Values estimated by a neural network for real and hypothetical materials (not calculations):

monoclinic Ga4GeO8 [C2/m, No. 12], zinc interstitial (Zn_{i}), growth conditions giving the lowest defect formation energy by ML-r2SCAN with HSE06 band edges (remark: further charges may be stable) → energy of defect formation with the Fermi level at the gap centre -0.09 eV
(001)-oriented monoclinic Ba2Pd(PO4)2 surface [C2/m, No. 12], from the bulk band edges by ML-r2SCAN meta-GGA → ionization energy 5.55 eV
P4/nmm LaSF(001) on Fm-3m PbS(110) by ML-r2SCAN+rVV10 with HSE06 band edges → ΔEv (LaSF relative to PbS) -1.88 eV
(11-20)-oriented hexagonal Al2MnSn surface [P63/mmc, No. 194] by ML-GGA-PBEsol → work function 4.31 eV
Li6NBr3 [P21/c] by ML-r2SCAN meta-GGA → me* 0.39 m0
Pt5AgZn4 [P4/mmm] by ML-r2SCAN, from the Fermi surface → direction-averaged plasma frequency 7.08 eV
monoclinic ordered Sc0.125Ga0.875N [Cm, No. 8], sulfur-for-nitrogen substitution (S_{N}) by ML-r2SCAN with HSE06 band edges (remark: further charges may be stable) → E(+1/0) - E_VBM 3.33 eV
Tc3O2Se4 [Cm] by ML-r2SCAN meta-GGA → predicted bandgap energy 0.46 eV
monoclinic ZrSe3 (zirconium triselenide) [P21/m, No. 11], bismuth-for-selenium substitution (Bi_{Se}), growth conditions giving the lowest defect formation energy by ML-r2SCAN+rVV10 with HSE06 band edges (remark: further charges may be stable) → energy of defect formation with the Fermi level at the gap centre 1.69 eV
amorphous Sb61Te24Se15 (at.%) by ML-r2SCAN+rVV10 (remark: a learned potential made the glass) → formation energy per atom 0.02 eV/atom
triclinic Se8H7Br3O4 [P-1, No. 2] by ML-r2SCAN+rVV10 → hole mass 2.96 m0
amorphous Ta0.35Al0.35B0.3O1.561N0.193 by ML-r2SCAN meta-GGA (remark: a learned potential made the glass) → zero-frequency dielectric constant 10.3